Estimates only: a machine-learned model predicted what each named method would give, and no value below is a calculation or measurement. Some random noise has been added.

What does ML-HSE06 give for the trapping energy (energy released when the neutral cluster binds one more neutral interstitial) of C at an interstitial site attached to a complex of one vacancy and two Mg on adjoining lattice sites in Ge? 3.9 eV.
With exchange and correlation described by ML-HSE06, the incremental interstitial binding energy for vanadium at an interstitial site bound to a vacant site bordered by three Be in substitutional positions in Ge (remark: all defects neutral) is about 2.5 eV.
At the ML-HSE06 level, the pair stabilization energy (energy saved by combining two neutral defects into a neutral complex) for an interstitial vanadium atom next to a substitutional Ru atom in silicon is 1.9 eV.
For a substitutional Cl atom adjacent to one Au atom in place of a host Ge atom in Ge (Fd-3m), the pair binding energy (energy of the isolated neutral defects minus that of the neutral pair) at the ML-HSE06 level of theory is 1.63 eV.
For a single Cu interstitial bound to the Ge2V complex in Si (Fd-3m), the ML-HSE06 capture energy (drop in energy on adding one neutral interstitial to the neutral cluster) is 3.95 eV.
Density functional theory with ML-HSE06 puts the interstitial trapping energy (energy before capture minus energy after, neutral charge states throughout) for a vacancy whose nearest neighbours include three Ge in Si (Fd-3m) after capturing an interstitial Ti atom at about 2.7 eV.
Q: What is the ML-HSE06 trapping energy (energy released when the neutral cluster binds one more neutral interstitial) for the dopant-decorated vacancy Mg4V in silicon after capturing W at an interstitial site? A: 2.3 eV.
